Machine-learning estimates, not calculations

Q: What does estimated HSE06 give for the Be_Al-Cu_i pair in corundum (Al2O3)?
A: The binding energy, neutral complex from neutral partners is 7.64 eV.

Task: estimate the ML-predicted HSE06 result for the Re_Ga-N_i pair in wurtzite GaN.
Answer: binding energy when E_F lies at the valence band's top -1.31 eV